Estimated by a model fitted to DFT

Compound	Space group	System	Theory	Remark	Result
baddeleyite (ZrO2)	-	(O_{i}–Sn_{Zr}) defect complex	surrogate HSE06	-	binding energy (positive if they attract) (Sn_Zr(0) + O_i(+1) → Sn_Zr–O_i(+1)) 0.1 eV
monoclinic HfO2	-	(Li_{i}–V_{O}) defect complex	ML-HSE06	-	binding energy (positive if they attract) (v_O(-1) + Li_i(0) → v_O–Li_i(-1)) 1.51 eV
β-Ga2O3	C2/m	(Zn_{Ga}–Ga_{O}) defect complex	ML-predicted HSE06	shallow levels aren't counted	transition level above valence band (-1/-2) 3.95 eV
zircon-type ZrSiO4	-	(V_{Zr}–C_{O}) defect complex	ML-estimated HSE06	-	binding energy (positive if they attract) (C_O(+2) + v_Zr(-4) → C_O–v_Zr(-2)) 4.44 eV
InGaZnO4	P2/m	(V_{O}–Si_{Ga}) defect complex, an ordered alloy	ML-HSE06	-	binding energy (positive if they attract) (between neutral defects) -0.43 eV
alpha-quartz SiO2	P3_221	(Y_{Si}–Mg_{Si}) defect complex	ML-predicted HSE06	-	binding energy (positive if they attract) (between neutral defects) 2.99 eV
3C-SiC	F-43m	(Ca_{C}–Ag_{Si}) defect complex	ML-HSE06	-	binding energy (positive if they attract) (Ag_Si(0) + Ca_C(+2) → Ag_Si–Ca_C(+2)) 3.24 eV
A-type La2O3	-	(Mn_{La}–C_{La}) defect complex	estimated HSE06	-	binding energy (positive if they attract) (C_La(+1) + Mn_La(0) → C_La–Mn_La(+1)) 0.72 eV
wurtzite AlN	P6_3mc	(Sn_{Al}–Li_{Al}) defect complex	estimated HSE06	-	binding energy (positive if they attract) (between neutral defects) 4.34 eV
HfZrO4	Pc	(La_{Zr}–C_{Zr}) defect complex, an ordered alloy	estimated HSE06	-	binding energy (positive if they attract) (C_Zr(+1) + La_Zr(0) → C_Zr–La_Zr(+1)) 1.14 eV
wurtzite GaN	P63mc	Ag on Ga's site next to interstitial Be	surrogate HSE06	shallow levels aren't counted	transition level above valence band (+1/0) 0.63 eV
α-Al2O3	-	(Fe_{i}–Ge_{Al}) defect complex	ML-predicted HSE06	-	binding energy (positive if they attract) (between neutral defects) 1.17 eV
tetragonal SnO	-	complex of a substitutional Re impurity at the Sn site and a substitutional K impurity at the Sn site	surrogate HSE06	-	binding energy (positive if they attract) (K_Sn(-1) + Re_Sn(+2) → K_Sn–Re_Sn(+1)) 0.59 eV
zinc blende GaAs	-	(C_{Ga}–B_{Ga}) defect complex	ML-estimated HSE06	-	binding energy (positive if they attract) (B_Ga(0) + C_Ga(+1) → B_Ga–C_Ga(+1)) -0.07 eV
zinc blende BAs	-	migration of the antimony interstitial, q = +1	ML-r²SCAN	-	migration barrier 1.59 eV
diamond cubic Si	Fd-3m	(O_{i}–Co_{Si}) defect complex	surrogate HSE06	shallow levels aren't counted	transition level below conduction band (+1/0) 0.79 eV
h-BN	P63/mmc	B on N's site next to interstitial Mn	estimated HSE06	shallow levels aren't counted	transition level above valence band (+2/+1) 0.65 eV
Cu2O	Pn-3m	Ag on Cu's site next to B on Cu's site	surrogate HSE06	-	binding energy (positive if they attract) (between neutral defects) 0.23 eV
cubic diamond (C)	-	(Cl_{C}–Al_{C}) defect complex	estimated HSE06	shallow levels aren't counted	transition level above valence band (+2/+1) 1.98 eV
GaSb	F-43m	B migration by the vacancy mechanism, zinc-blende, on Ga's site, paired with a vacancy of Ga, charge 0	ML-predicted r²SCAN	-	migration barrier 2.22 eV